# Estimates from a network trained on simulations (not first-principles results)

Calculations on silicon aluminum oxynitride glass (Al/(Si+Al) = 0.3, N/(N+O) = 0.37) with an ML model of a learned potential yield a dens. of 2.7 g/cm³.